Crystal & Symmetry & System & Functional & Mean in-plane tensile surface stress [N/m] \\
\hline
Ga$_{4}$Zn$_{2}$Ir$_{2}$Co$_{3}$(11$\bar{2}$1) surface & P$\bar{3}$m1, #164 & - & ML-r2SCAN & 2.20 \\
Te$_{3}$Al$_{2}$Si(100) surface & P4/mmm, #123 & - & ML-r2SCAN & 0.38 \\
Pd$_{2}$SrSi$_{2}$(105) surface & I4/mmm, #139 & - & ML-r2SCAN & 0.42 \\
Gd$_{3}$Si$_{6}$N$_{11}$(100) surface & P4bm, #100 & - & ML-r2SCAN & -0.36 \\
BiAsO$_{3}$(010) surface & Pnn2, #34 & - & ML-r2SCAN & 0.14 \\
GaLa$_{3}$O$_{6}$(010) surface & Cmc2$_{1}$, #36 & - & ML-r2SCAN & 0.52 \\
Cu$_{3}$ScP$_{2}$(10$\bar{1}$1) surface & P6/mmm, #191 & - & ML-r2SCAN & 0.77 \\
ZnAg$_{2}$At$_{4}$(110) surface & Pmn2$_{1}$, #31 & - & ML-r2SCAN+rVV10 & 0.02 \\
Zn(H2PO2)2 & P41212 & (001) surface & ML-r2SCAN+rVV10 & 0.14 \\
NpTe$_{2}$F$_{3}$(10$\bar{4}$) surface & P2$_{1}$/m, #11 & - & ML-r2SCAN+rVV10 & 0.29 \\
PdTiAs(001) surface & Pnma, #62 & - & ML-r2SCAN & 2.10 \\
Al$_{3}$Zr$_{5}$(10$\bar{1}$1) surface & P6$_{3}$/mcm, #193 & - & ML-r2SCAN & 1.26 \\